{"formula": "Cr2HfLi3O6", "sg": "#12", "xc": "ML-HSE06", "predicted band gap [eV]": 1.23}
{"formula": "BLiSe2", "sg": "#122", "xc": "ML-r²SCAN", "me* [m_0]": 0.39}